trigonal LuSn2Bi3S8 in P-3m1, no. 164; ML-r2SCAN+rVV10 (remark: without LO-TO splitting); highest phonon wavenumber at q = 0 (without LO–TO splitting) 307 cm^-1
monoclinic Mg16CoNiGe2O22 in P2, no. 3; ML-r2SCAN+U; conduction-band effective mass 4.8 m_e
cubic Zr4Ni2O in Fd-3m, no. 227, migration of the oxygen interstitial, path: the easiest; ML-r2SCAN on a learned potential's paths; E_m 1.81 eV
orthorhombic Ti2Pd3Fe in Cmmm, no. 65; ML-r2SCAN; Drude plasma frequency 3.59 eV
orthorhombic Ca7Er3Zn11Si11 in Pnma, no. 62; ML-r2SCAN; shear elastic modulus 54 GPa
indium monoselenide (0001) (R3m)/bismuth vanadate (010) (C2/c) stack; ML-r2SCAN+rVV10 with HSE06 band edges; valence-band edge of InSe above that of BiVO4 1.99 eV
amorphous zirconia covered by AuCa; ML-r2SCAN (remark: a learned potential made the glass; this method failed a lab check); eWF 3.57 eV
Tl2Ag2SnTe4 in Fmm2, (110) surface; ML-r2SCAN+rVV10; ionization potential 4.80 eV
cubic Ba2TmNbO6 in Fm-3m, no. 225, iron replacing thulium; ML-r2SCAN with HSE06 band edges (remark: further charges may be stable; 4f levels left out); (0/-1) thermodynamic transition level above the valence band edge 3.16 eV
monoclinic lanthanum orthovanadate (LaVO4) in Cm, no. 8; ML-r2SCAN+U; effective mass of holes 4.0 m_e
a-Si0.51Y0.3Al0.19O1.411N0.23; ML-r2SCAN+rVV10 (remark: a learned potential made the glass); formation energy E_f -3.01 eV/atom
amorphous Sb42Si20Zn12Te26; ML-r2SCAN with HSE06's shift (remark: a learned potential made the glass; this method failed a lab check); predicted E_g (Tauc) 0.47 eV